At the ML-r2SCAN+rVV10 with HSE06 band edges level, 1L phosphorene on a Ru (10-10) electrode (remark: this method failed a lab check) shows an n-SBH of 0.6 eV.
At the ML-r2SCAN+rVV10 with HSE06 band edges level, 1L PtSe2 on an As (01-12) electrode (remark: this method failed a lab check) shows an n-SBH of 0.6 eV.
According to ML-r2SCAN+rVV10 with HSE06 band edges, 1L Sb2Te3 on a Sn (100) electrode (remark: this method failed a lab check) has an n-SBH of -0.1 eV.
At the ML-r2SCAN+rVV10 with HSE06 band edges level, 1L arsenene on a Bi (01-12) electrode (remark: this method failed a lab check) shows an n-SBH of 0.7 eV.
According to ML-r2SCAN+rVV10 with HSE06 band edges, monolayer BiOI on Ni(110) (remark: this method failed a lab check) has an n-SBH of -0.6 eV.
According to ML-r2SCAN+rVV10 with HSE06 band edges, 1L HfSe2 on a Td-WTe2 electrode (remark: this method failed a lab check) has an n-SBH of 0.2 eV.
At the ML-r2SCAN+rVV10 with HSE06 band edges level, 1L GaTe on a Ru (11-20) electrode (remark: this method failed a lab check) shows an n-SBH of 0.9 eV.
At the ML-r2SCAN+rVV10 with HSE06 band edges level, 1L BiOI on a Zn (10-10) electrode (remark: this method failed a lab check) shows an n-SBH of -0.3 eV.
According to ML-r2SCAN+rVV10 with HSE06 band edges, 1L TiS3 on a NiAl (110) electrode (remark: this method failed a lab check) has an n-SBH of 0.1 eV.
At the ML-r2SCAN+rVV10 with HSE06 band edges level, monolayer SnO on MoSi2(110) (remark: this method failed a lab check) shows an n-SBH of 1.6 eV.
According to ML-r2SCAN+rVV10 with HSE06 band edges, 1L GaSe on a Fe (110) electrode (remark: this method failed a lab check) has an n-SBH of 0.8 eV.
According to ML-r2SCAN+rVV10 with HSE06 band edges, 1L HfSe2 on an In (101) electrode (remark: this method failed a lab check) has an n-SBH of 0.2 eV.
According to ML-r2SCAN+rVV10 with HSE06 band edges, 1L SnSe on a Pd (100) electrode (remark: this method failed a lab check) has an n-SBH of 0.6 eV.
At the ML-r2SCAN+rVV10 with HSE06 band edges level, monolayer PdSe2 on Co(10-10) (remark: this method failed a lab check) shows an n-SBH of 1.1 eV.
According to ML-r2SCAN+rVV10 with HSE06 band edges, monolayer WSe2 on Ag(110) (remark: this method failed a lab check) has an n-SBH of 0.5 eV.
At the ML-r2SCAN+rVV10 with HSE06 band edges level, 1L SnSe on a 1T-TaS2 electrode (remark: this method failed a lab check) shows an n-SBH of 1.5 eV.
At the ML-r2SCAN+rVV10 with HSE06 band edges level, 1L Bi2Se3 on an Ag (111) electrode (remark: this method failed a lab check) shows an n-SBH of -0.9 eV.
According to ML-r2SCAN+rVV10 with HSE06 band edges, monolayer GaSe on Co(0001) (remark: this method failed a lab check) has an n-SBH of 0.7 eV.
According to ML-r2SCAN+rVV10 with HSE06 band edges, 1L MoSSe (S side down) on a TaC (100) electrode (remark: this method failed a lab check) has an n-SBH of 0.2 eV.
At the ML-r2SCAN+rVV10 with HSE06 band edges level, 1L α-In2Se3 (octahedral In down) on a Pd (111) electrode (remark: this method failed a lab check) shows an n-SBH of -0.2 eV.
At the ML-r2SCAN+rVV10 with HSE06 band edges level, 1L α-In2Se3 (octahedral In down) on an Ir (111) electrode (remark: this method failed a lab check) shows an n-SBH of -0.3 eV.
At the ML-r2SCAN+rVV10 with HSE06 band edges level, 1L TiS3 on a Pd (111) electrode (remark: this method failed a lab check) shows an n-SBH of 0.3 eV.
According to ML-r2SCAN+rVV10 with HSE06 band edges, monolayer BiOCl on ZrTe2 (remark: this method failed a lab check) has an n-SBH of 0.3 eV.
At the ML-r2SCAN+rVV10 with HSE06 band edges level, 1L Bi2Se3 on an Al (110) electrode (remark: this method failed a lab check) shows an n-SBH of -0.8 eV.